orthorhombic SrCu2Ge in #59 by ML-DFT-r2SCAN => width of hyperbolic range 0.016 eV
hexagonal La3ThGa2Cu3 in #191 by ML-DFT-r2SCAN => width of hyperbolic range 0.000 eV
NdZrHf3 in C2/m by ML-r2SCAN+rVV10 => width of hyperbolic range 0.000 eV
Sr2Pd4Sn3Sb in P-4m2 by ML-DFT-r2SCAN => width of hyperbolic range 0.000 eV
orthorhombic Ca5In5Ir5Pd3Pt2 in #64 by ML-DFT-r2SCAN => width of hyperbolic range 0.000 eV
monoclinic CuIn3Bi in #11 by ML-r2SCAN+rVV10 => width of hyperbolic range 0.000 eV
tetragonal UCuC2 in #129 by ML-DFT-r2SCAN => width of hyperbolic range 0.000 eV
tetragonal La2GaRh4As3 in #83 by ML-DFT-r2SCAN => width of hyperbolic range 0.000 eV